Machine-learning estimates, not calculations

{"compound": "elemental silicon (Si)", "system": "complex of an arsenic substitutional and the lithium interstitial", "method": "ML-estimated HSE06", "E_bind (positive means attraction) for As_Si (q = +1) + Liᵢ (q = +1) → (As_Si-Liᵢ) (q = +2) [eV]": -0.47}
{"compound": "4H-carborundum", "system": "complex of a fluorine-for-carbon substitution and an oxygen-for-carbon substitution", "method": "ML-HSE06", "E_bind (positive means attraction) for F_C (q = 0) + O_C (q = 0) → (F_C-O_C) (q = 0) [eV]": 1.57}
{"compound": "θ-aluminium oxide", "system": "complex of a beryllium-for-aluminum substitution and the chlorine interstitial", "method": "ML-HSE06", "E_bind (positive means attraction) for Fermi energy at the valence band edge [eV]": 1.06}
{"compound": "gallium(III) nitride (GaN)", "system": "complex of a carbon-for-gallium substitution and a strontium-for-gallium substitution", "method": "estimated HSE06", "E_bind (positive means attraction) for Fermi energy at the conduction band edge [eV]": 1.35}